Estimates, from a fitted model

ML-estimated band gap [electron volts]
Sr4Ge3O9Cl2: 4.78
Tl0.9In0.86Sn0.14Se2: 1.67
GdFe2PrO6: 2.01
Cu1.85Mg0.2S4.1SnZn0.9: 1.50
Cu2Sn0.52Ge0.48S3: 1.29
SrCoSO: 1.38
Sr0.4Ba1.6Si: 0.74
Li0.6K0.4InS2: 3.11
Bi2Ge2.1Sn0.9S6: 1.09
Ge0.2Te0.16Pb0.8Se0.84: 0.36
CaAl0.1P0.9O3: 7.03
K6Be2Zn2Se3S4: 3.43
Cs4Eu2Sb2Se7: 1.60
SrZrN1.9Br0.1: 2.09
Cs2Zn3(B4O7)4: 6.09
KCoSb: 0.39
Mn(NaSO4)2: 5.93
Hg3PSe3.92O0.08I: 2.15
Bi0.8Sb0.2SI (Pnma): 1.61
Ce3Zr2Sc3O13: 2.85
PrTe0.7Se0.3Cl: 1.73
Yb2Nd2Mg4BiSb4: 0.27
CaHgSnSe4: 1.91
AgIn0.98Sn0.02O2: 2.76